Properties predicted by machine learning for real and hypothetical materials:

compound; method; remark; Young's modulus [GPa]
a-Se-Sb-In (15 at.% Sb and 7 at.% In, balance Se); ML-r²SCAN+rVV10; a learned potential made the glass; 17.9
a-Se-Te-Ti (27 at.% Te and 15 at.% Ti, balance Se); ML-r²SCAN+rVV10; a learned potential made the glass; 20.6
amorphous Mg79Ca19B2; ML-r2SCAN; "a learned potential made the glass; the modulus is about 15% above a fully relaxed glass's"; 31.1
a-Te-Si-Ge (39 at.% Si and 15 at.% Ge, balance Te); ML-r²SCAN+rVV10; a learned potential made the glass; 32.1
a-BaSiAlON (20.1 at.% Ba, 13.4 at.% Si, 11.2 at.% Al, 38.7 at.% O and 16.6 at.% N); ML-r²SCAN+rVV10; a learned potential made the glass; 68
amorphous Sb47Se36Te17; ML-r²SCAN+rVV10; a learned potential made the glass; 21.1
a-C-Si-H-O (29 at.% Si, 15 at.% H and 12 at.% O, balance C, mass density 1.880 g cm⁻³); ML-r²SCAN+rVV10; a learned potential made the glass; 95
amorphous Al28Co27Ge23La22 oxide; ML-r²SCAN+rVV10; a learned potential made the glass; 90
amorphous Ga56Hf44 oxynitride with 50% N; ML-r²SCAN+rVV10; a learned potential made the glass; 140
amorphous tin gallium magnesium tungsten oxide (Sn₀.₇₉Ga₀.₁₂Mg₀.₀₅W₀.₀₄O₁.₉₃); ML-r²SCAN+rVV10; a learned potential made the glass; 126
a-Si-Te-Ge (35 at.% Te and 17 at.% Ge, balance Si); ML-r²SCAN+rVV10; a learned potential made the glass; 46.0
amorphous Zr87Na13 oxide; ML-r²SCAN+rVV10; a learned potential made the glass; 126